Estimates for ideal, clean interfaces

Task: estimate the surrogate r2SCAN+rVV10 result for the cubic BP(110)/orthorhombic BaSi2O5(100) interface.
Answer: work of separation 0.3 J/m²

Q: What does surrogate r2SCAN+rVV10 give for the triclinic HfZrO4(001) [baddeleyite (001)]/cubic ZnS(100) interface?
A: The work of separation is 1.55 J/m².

Q: What does surrogate r2SCAN+rVV10 give for the antiperovskite Na3OCl(100)/MoSi2-type OsAl2(001) interface?
A: The work of separation is 2.4 J/m².

Q: What does surrogate r2SCAN+rVV10 give for Pnma MoGe2(001) on R-3m BaNiF6(11-20) (remark: this method failed a lab check: work of separation)?
A: The work of separation is 2.6 J/m².

Q: What does surrogate r2SCAN+rVV10 give for a Ce(111) coating on WSi-terminated W5Si3(110) (remark: this method has passed no lab check, and failed one on pairs that react)?
A: The work of separation is 3.5 J/m².

Task: estimate the surrogate r2SCAN+rVV10 result for a Pd(111) coating on WB(110) (remark: this method has passed no lab check, and failed one on pairs that react).
Answer: work of separation 3.98 J/m²

Q: What does surrogate r2SCAN+rVV10 give for Imm2 Cu2SnTe3(010) on Pm-3m NbRh3(110)?
A: The work of separation is 2.5 J/m².

Q: What does surrogate r2SCAN+rVV10 give for the fcc Cu(110)/β-NaN3(01-12) interface (remark: this method failed a lab check: work of separation)?
A: The work of separation is 0.65 J/m².

Q: What does surrogate r2SCAN+rVV10 give for P4/mcc NbTe4(100) on Immm Nb3B4(001)?
A: The work of separation is 2.61 J/m².

Task: estimate the surrogate r2SCAN+rVV10 result for a La(001) coating on Mo2C(111) (remark: this method has passed no lab check, and failed one on pairs that react).
Answer: work of separation 3.08 J/m²

Task: estimate the surrogate r2SCAN+rVV10 result for the hcp Er(10-10)/cubic LaMg(110) interface.
Answer: work of separation 1.8 J/m²

Q: What does surrogate r2SCAN+rVV10 give for the cubic BP(111)B/cubic CsHgF3(100) interface?
A: The work of separation is 1.94 J/m².